Wherever a method is named below, the value is a machine-learned estimate of what it would give, not a calculation or measurement. Some random noise has been added.

Based on ML-HSE06, the neutral-pair binding energy for zinc-blende AlAs with the N-on-As substitution sitting right next to one Be atom in place of a host Al atom is estimated at about 0.32 eV.
The ML-r2SCAN+rVV10 value of the interfacial work of separation (both surfaces relaxed, impurity retained by the one that binds it more strongly) for Ru(0001) on quartz-type GeO2(0001) with B at a dose of 3.6e14 cm^-2 between them (remark: this method failed a lab check: a work of adhesion's change between two substrates) is about 1.6 J/m2.
With the ML-r2SCAN+rVV10 functional, the work of separation for a layer of In(101) on a substrate of MgB2(10-11) (aluminium diboride structure) with 8.9 atoms/nm² of Cl sandwiched between them (remark: this method has passed no lab check, and failed one on pairs that react) works out to 0.36 J/m².
For a single Zr interstitial with S at an interstitial site as its nearest neighbour in Si2N2O, the ML-HSE06 neutral-pair binding energy (positive when the pair is more stable than its separate neutral parts) is about 5.4 eV.
If ML-HSE06 is used for a single Zr atom replacing B as a nearest neighbour of one Ti atom in an interstitial position in bulk hexagonal BN, the resulting neutral binding energy (referenced to the two isolated neutral defects, positive if pairing is favoured) is 1.7 eV.
If ML-HSE06 is used for the Zr_i defect in the first coordination shell of Ga occupying one Si site in SiGe (F-43m), the resulting binding energy (neutral pair relative to its separate neutral parts, positive if bound) is 1.61 eV.
Using ML-r2SCAN, we find that the relaxed separation work (lower of the values for leaving the impurity on the film or on the substrate) for Pb(111) on Zr-ended 211 MAX-type Zr2SnC(0001) with Ti at a dose of 7.3e14 cm^-2 trapped beneath the film (remark: not checked against measurements) is 2.77 J/m2.
This section concerns an interstitial Fe atom immediately neighbouring the Co_i defect in Si, whose binding energy (energy released when two neutral defects form a neutral pair) in ML-HSE06 is about 1.2 eV.
Our ML-HSE06 estimate of the binding energy (cost of moving the two defects far apart, all species neutral) for the Si-on-O substitution with interstitial Li as its nearest neighbour in quartz-type GeO2 is 2.5 eV.
